{"formula": "Y3Ho2Al6Si4Pt22", "sg": "R-3m", "xc": "ML-r2SCAN", "remark": "4f levels left out", "predicted band gap [eV]": 0.00}
{"formula": "KLiBa3O4", "sg": "Cm", "xc": "ML-TASK", "predicted band gap [eV]": 3.84}
{"formula": "BaTc2O8", "sg": "C2/m", "xc": "ML-r2SCAN", "predicted band gap [eV]": 3.51}
{"formula": "PaIrS4", "sg": "Cccm", "xc": "ML-r²SCANh", "predicted band gap [eV]": 1.48}
{"formula": "Mn3Ge2PtRh6O18", "sg": "R3", "xc": "ML-r²SCAN+U", "predicted band gap [eV]": 1.41}
{"formula": "Ca2Ge3O8", "sg": "P63mc", "xc": "ML-r2SCAN", "predicted band gap [eV]": 3.39}
{"formula": "CaTi8ZnMo4Rh2", "sg": "Cm", "xc": "ML-r2SCAN", "predicted band gap [eV]": 0.00}
{"formula": "Er3In3N2O2F20", "sg": "I-43d", "xc": "ML-r2SCAN", "remark": "4f levels left out", "predicted band gap [eV]": 3.46}
{"formula": "Li4PdCO6", "sg": "C2", "xc": "ML-r²SCAN+U", "predicted band gap [eV]": 1.82}
{"formula": "SrIn3GeB2Pd2Rh6", "sg": "P4/mmm", "xc": "ML-r2SCAN", "predicted band gap [eV]": 0.00}
{"formula": "CdCu3O4", "sg": "P4/mmm", "xc": "ML-r²SCAN+U+rVV10", "predicted band gap [eV]": 0.76}
{"formula": "ZrTi4In", "sg": "Cmmm", "xc": "ML-r2SCAN", "predicted band gap [eV]": 0.00}